Calculated results with some random noise added

- monoclinic HfO2 (space group P21/c), nearest-neighbour pair of In substituting for Hf and a single Nb atom replacing Hf: approximate HSE06 energy gain upon In_Hf(0) + Nb_Hf(+1) → In_Hf–Nb_Hf(+1) 0.17 eV